Output of a DFT surrogate for materials that may not exist (not first-principles results)

Calculations on La2MgCo3Al4 in #111 with ML-r2SCAN yield an absorption of a small sphere in water (700 to 1350 nm) of 5.47 μm²/μm³.
Calculations on Nb3PS in #63 with ML-r2SCAN yield an absorption of a small sphere in water (700 to 1350 nm) of 4.22 μm²/μm³.
With ML-r2SCAN, we obtain for Ta3Ti16Zn7In12 in #164 an absorption of a small sphere in water (700 to 1350 nm) of 4.60 μm²/μm³.
Calculations on SrCu2Sn2 in #129 with ML-r2SCAN yield an absorption of a small sphere in water (700 to 1350 nm) of 5.72 μm²/μm³.
Calculations on Sr3Ga3Ir2Au2 in #42 with ML-r2SCAN yield an absorption of a small sphere in water (700 to 1350 nm) of 6.31 μm²/μm³.
Calculations on BaLaZn4 in P6/mmm with ML-r2SCAN yield an absorption of a small sphere in water (700 to 1350 nm) of 6.18 μm²/μm³.
Calculations on Y4Ga5AgP2Pt4Rh4 in #1 with ML-r2SCAN yield an absorption of a small sphere in water (700 to 1350 nm) of 5.51 μm²/μm³.
Calculations on Cu4AgSn4 in #139 with ML-r2SCAN yield an absorption of a small sphere in water (700 to 1350 nm) of 2.29 μm²/μm³.
Calculations on W2GeC in #194 with ML-r2SCAN yield an absorption of a small sphere in water (700 to 1350 nm) of 3.95 μm²/μm³.
With ML-r2SCAN, we obtain for Os2TaGa in Pm an absorption of a small sphere in water (700 to 1350 nm) of 2.73 μm²/μm³.
Calculations on NiPtGe2 in P21/m with ML-r2SCAN yield an absorption of a small sphere in water (700 to 1350 nm) of 5.59 μm²/μm³.
Calculations on Ge4NbLi5 in #183 with ML-r2SCAN yield an absorption of a small sphere in water (700 to 1350 nm) of 4.97 μm²/μm³.
With ML-r2SCAN, we obtain for TaRuWAg in #1 an absorption of a small sphere in water (700 to 1350 nm) of 3.54 μm²/μm³.
Calculations on Ag5Pd2Al5 in #12 with ML-r2SCAN yield an absorption of a small sphere in water (700 to 1350 nm) of 4.43 μm²/μm³.
With ML-r2SCAN, we obtain for La8CoCu2 in #38 an absorption of a small sphere in water (700 to 1350 nm) of 3.74 μm²/μm³.
Calculations on Rh5Cr2P in #55 with ML-r2SCAN yield an absorption of a small sphere in water (700 to 1350 nm) of 3.21 μm²/μm³.
With ML-r2SCAN, we obtain for Mn3Al2B4 in #71 an absorption of a small sphere in water (700 to 1350 nm) of 4.92 μm²/μm³.
Calculations on Sc2InAg2 in #123 with ML-r2SCAN yield an absorption of a small sphere in water (700 to 1350 nm) of 5.84 μm²/μm³.
Calculations on La8Al7In4Ni in Imm2 with ML-r2SCAN yield an absorption of a small sphere in water (700 to 1350 nm) of 4.70 μm²/μm³.
Calculations on CaNi2Zn9 in I41/amd with ML-r2SCAN yield an absorption of a small sphere in water (700 to 1350 nm) of 4.20 μm²/μm³.
Calculations on VPdRuW2 in #1 with ML-r2SCAN yield an absorption of a small sphere in water (700 to 1350 nm) of 3.19 μm²/μm³.
With ML-r2SCAN, we obtain for W2CoGa3 in #194 an absorption of a small sphere in water (700 to 1350 nm) of 4.68 μm²/μm³.
With ML-r²SCAN+rVV10, we obtain for Ba2Zn4SnBi3 in #115 an absorption of a small sphere in water (700 to 1350 nm) of 5.49 μm²/μm³.
With ML-r2SCAN, we obtain for Rb2Cu4GaGe3 in P-4m2 an absorption of a small sphere in water (700 to 1350 nm) of 5.22 μm²/μm³.